A fitted model's guesses for possibly hypothetical materials.

ML-HSE06 run on HfZr14Nb in Amm2 finished: estimated bandgap energy = 0.0 eV
ML-DD-RSH-CAM run on MgAl2O4 in Pnma, Fe on Mg's site (remark: further charges may be stable) finished: transition level ε(1+/0) measured from the VBM = 3.8 eV
ML-r2SCAN with HSE06's shift run on amorphous Ge32As25Se35S8 (remark: a learned potential made the glass; this method failed a lab check) finished: estimated Tauc band gap = 1.1 eV
ML-HSE06 run on VBr2·2H2O in C2/m finished: high-frequency dielectric constant = 3.0
ML-r²SCAN run on crystalline W3ZrC4 in contact with a-HfO2, interfacial oxygen 4.5 nm⁻² (remark: a learned potential made the glass; this method failed a lab check) finished: gate electrode EWF = 4.1 eV
ML-r²SCAN run on Zr in P6/mmm, dilute Cu solute finished: heat of solution with respect to the pure elemental solute = 0.6 eV
ML-r2SCAN+rVV10 run on Au2La2PaSe6 in C2/m finished: electron band mass = 2.3 m_e
ML-r²SCAN run on H solute in Ag at 450 K finished: free energy change per solute atom on segregation from the bulk to grain boundaries = 0.0 eV